Output of a DFT surrogate for real and hypothetical materials (not calculations)

compound & functional & remark & density [g/cm³] \\
\hline
melt-quenched amorphous Si₀.₈₇B₀.₁₃O₁.₇₇N₀.₁₁ & ML-r²SCAN+rVV10 & a learned potential made the glass & 2.2 \\
melt-quenched amorphous SiO₂–Al₂O₃–SrO (90.2 mol% SiO₂, 3.6 mol% Al₂O₃, 6.2 mol% SrO) & ML-r²SCAN+rVV10 & a learned potential made the glass & 2.4 \\
amorphous Zn26S74 & ML-r²SCAN+rVV10 & a learned potential made the glass & 2.8 \\
melt-quenched amorphous Sn₉Ge₁₁Te₆₈S₁₂ (at.%) & ML-r²SCAN+rVV10 & a learned potential made the glass & 5.4 \\
melt-quenched amorphous ZrO₂-SiO₂ (molar ratio 97:3) & ML-r²SCAN+rVV10 & a learned potential made the glass & 5.4 \\
melt-quenched amorphous SnO₂–ZnO–Ga₂O₃–Al₂O₃ (58.1 mol% SnO₂, 25.6 mol% ZnO, 9.3 mol% Ga₂O₃, 7 mol% Al₂O₃) & ML-r²SCAN+rVV10 & a learned potential made the glass & 5.9 \\
amorphous Sn43Ge23In20N14 oxide & ML-r²SCAN+rVV10 & a learned potential made the glass & 5.8 \\
melt-quenched amorphous Ga₁₇Ge₃₃Te₅₀ (at.%) & ML-r²SCAN+rVV10 & a learned potential made the glass & 5.4 \\